# Surrogate-model predictions (not first-principles results)

According to ML-r2SCAN shifted to the HSE06 gap, monoclinic BaNd$_{2}$Ge$_{2}$S$_{8}$ (Cc, no. 9) has a Δn(589 nm) of 0.05. At the ML-DFT (r2SCAN) level, tetragonal MgIn$_{3}$ (I4/mmm, no. 139) shows a resistivity–mean free path product along the worst axis of 9 ×10⁻¹⁶ Ω m².